Neural-network predictions for materials that may not exist (not calculations).

compound; symmetry; method; free-carrier plasma frequency [eV]
NiSi2Sm; Cmcm; ML-DFT (r2SCAN); 4.65